Machine-learning estimates, not calculations

Compound & Space group & Case & Method & Remark & Result \\
\hline
zinc-blende ZnS & - & La on the Zn site paired with a Zn vacancy, q = -1 & estimated r2SCAN & - & kinetic barrier to long-range diffusion 1.79 eV \\
germanium & - & arsenic substituting for germanium paired with copper on the germanium site & ML-estimated HSE06 & shallow levels aren't counted & transition level above valence band (0/-2) 0.35 eV \\
orthorhombic Si2N2O & - & C_N-V_N pair [0] & ML-predicted HSE06 & - & energy barrier for diffusion (excluding formation) 4.72 eV \\
monoclinic HfO2 & P21/c & Lu_Hf-O_i pair & ML-estimated HSE06 & shallow levels aren't counted & location of ε(-1/-3) above the valence band edge 2.7 eV \\